# Properties predicted by machine learning for real and hypothetical materials (not first-principles results)

Pt3RhSb2Si2 in No. 12 / ML-DFT (r2SCAN) / P-wave velocity V_P 4.52 km s⁻¹